Surrogate-model predictions

{"formula": "zinc blende InP", "case": "Se interstitial migration, q=+2", "xc": "ML-predicted r2SCAN meta-GGA", "migration barrier [eV]": 1.34}
{"formula": "ZnSe", "sg": "F-43m", "case": "La migration by the vacancy mechanism, zinc-blende, on Zn's site, paired with a vacancy of Zn, charge -1", "xc": "ML-estimated HSE06 hybrid DFT", "migration barrier [eV]": 1.82}